These calculated values have been blurred a little, so none is exact.

The approximate r²SCAN+rVV10 with HSE06 band edges result for the VBM of BaMgF4 relative to CaPtO3 of Cmc21 BaMgF4(010) on Cmcm CaPtO3(110) is -4.61 eV.
Method: approximate r²SCAN+rVV10 with HSE06 band edges; property: VBM of YScO3 relative to PbSe; structure: an YScO3 (100)/PbSe (110) junction; value: -2.9 eV.
Note that the approximate r²SCAN+rVV10 with HSE06 band edges VBM of BaMgF4 relative to Sb2Se3 for a BaMgF4 (010)/Sb2Se3 (100) junction is -4.58 eV.
The approximate r²SCAN+rVV10 with HSE06 band edges number for the VBM of BaTiO3 relative to Cs2O of a rhombohedral BaTiO3 (11-20)/Cs2O (0001) junction is -3.2 eV.
Turning to a Sb2Te3 (0001)/trigonal Si3N4 (10-10) junction, the approximate r²SCAN+rVV10 with HSE06 band edges VBM of Sb2Te3 relative to Si3N4 amounts to 1.94 eV.
